Estimated by a model fitted to DFT

Calculations on a D03 LaMg3(111)/hexagonal AlN(0001)A stack with surrogate r²SCAN+rVV10 (remark: this method failed a lab check: work of separation) yield a work of interfacial separation of 3.34 J/m2.

Calculations on a tetragonal Ni3P(100)/cubic SrMg(110) stack with surrogate r²SCAN+rVV10 yield a work of interfacial separation of 2.45 J/m2.

Calculations on Pb(111) bonded to NaF(110) with surrogate r²SCAN+rVV10 (remark: this method failed a lab check: a work of adhesion's change between two substrates) yield a work of separation (WoS) of 0.33 J/m2.

With surrogate r²SCAN+rVV10, we obtain for a 1T-PtTe2(0001)/antifluorite Rh2P(111) stack a work of interfacial separation of 1.7 J/m2.